Neural-network predictions for known or invented materials (not first-principles results):

[ML-HSE06 with spin–orbit coupling] In0.375Al0.625As0.6875Sb0.3125/HgMgSe (Hg content 62.5%) heterostructure grown on GaSb(110): predicted second layer's gap = 0.89 eV
[ML-HSE06 with spin–orbit coupling] In0.5Ga0.5As0.9375Sb0.0625/InGaP (In content 75%) heterostructure grown on InP(001): predicted second layer's gap = 1.35 eV
[ML-HSE06 with spin–orbit coupling] ZnSe/Al0.1875Ga0.8125As0.0625P0.9375 heterostructure grown on GaAs(001): predicted second layer's gap = 1.75 eV
[ML-HSE06 with spin–orbit coupling] InAs/Al0.75Ga0.25As0.75Sb0.25 heterostructure grown on GaSb(001): predicted second layer's gap = 1.00 eV
[ML-HSE06 with spin–orbit coupling] InGaAs (In content 50%)/AlGaSb (Al content 37.5%) heterostructure grown on InP(001): predicted second layer's gap = 0.88 eV
[ML-HSE06 with spin–orbit coupling] In0.3125Ga0.6875As0.375P0.625/GaAs0.6875Sb0.3125 on Ge(110): predicted second layer's gap = 0.88 eV
[ML-HSE06 with spin–orbit coupling] Al0.1875Ga0.8125As0.875P0.125/Hg0.3125Zn0.6875S0.5625Se0.4375 heterostructure grown on GaAs(001): predicted second layer's gap = 1.67 eV
[ML-HSE06 with spin–orbit coupling] GaSb/InAlSb (In content 12.5%) heterostructure grown on InP(001): predicted second layer's gap = 0.96 eV
[ML-HSE06 with spin–orbit coupling] InAsP (P content 56.25%)/ZnCdS (Zn content 37.5%) heterostructure grown on GaAs(001): predicted second layer's gap = 2.43 eV
[ML-HSE06 with spin–orbit coupling] InAs/In0.3125Al0.25Ga0.4375As0.8125Sb0.1875 heterostructure grown on InP(001): predicted second layer's gap = 0.92 eV
[ML-HSE06 with spin–orbit coupling] AlAs/In0.75Al0.25As0.4375P0.5625 heterostructure grown on InP(001): predicted second layer's gap = 1.42 eV
[ML-HSE06 with spin–orbit coupling] InGaSb (In content 50%)/AlSb heterostructure grown on GaSb(001): predicted second layer's gap = 1.46 eV